Values estimated by a neural network for materials that may not exist (not simulated directly):

| Formula | Theory | Remark | Hole barrier from the first layer into the second [eV] |
|---|---|---|---|
| Mg0.6875Cd0.3125Te/MgTe interface, strained to Cd0.3125Mg0.6875S0.1875Te0.8125 (001) | ML-HSE06 + SOC | this method failed a lab check | 0.27 |
| In0.3125Ga0.6875Sb/In0.8125Ga0.1875P on GaSb(001) | ML-HSE06 + SOC | this method failed a lab check | 0.84 |